Estimated by a model fitted to DFT

Compound  Theory  Work of separation [J/m²]
Ag (111) (Fm-3m)/PtGe (011) (Pnma) interface  ML-predicted r²SCAN+rVV10  1.74